Calculated results with some random noise added

Crystal & Space group & Case & Functional & Remark & Result \\
\hline
baddeleyite-type HfO2 & - & nearest-neighbour configuration of Al substituting for Hf and one H atom in an interstitial position & approximate HSE06 & - & fixed-charge binding energy (q = -2) 0.34 eV \\
HfZrO4 & Pc & Sc_Hf-H_i complex, an ordered alloy & approximate HSE06 & - & stabilization energy of the pair in Sc_Hf(0) + H_i(+1) → Sc_Hf–H_i(+1) 0.62 eV \\
theta-Al2O3 & - & N at an O site next to a missing Al atom & approximate HSE06 & N_O–v_Al can rearrange into a lower defect & reaction energy gain for N_O(+1) + v_Al(0) → N_O–v_Al(+1) 4.68 eV \\